A fitted model's guesses for real and hypothetical materials (not calculations).

film of RuO2(110) [P42/mnm] on Si3N4(10-10) [P63/m] | ML-r2SCAN+rVV10 (remark: this method failed a lab check) | work of separation: 2.09 J/m²
Fm-3m RbF(100) on I41/amd LuVO4(110) | ML-r2SCAN+rVV10 with HSE06 band edges | valence offset (film less substrate): -0.98 eV
a-Ga15.6La11.6Nb9.1O63.6 | ML-r2SCAN (remark: a learned potential made the glass) | static dielectric constant: 18.3
amorphous Mg46Hf32Mo22 oxide | ML-r2SCAN with HSE06's shift (remark: a learned potential made the glass; this method failed a lab check) | predicted Tauc gap: 4.04 eV